* Ca₂InSbO₆ (C2/m): ML-hybrid DFT (HSE06) predicted band gap 3.95 eV
* SrRhCuZn (R3m): ML-DFT (r2SCAN) predicted band gap 0.00 eV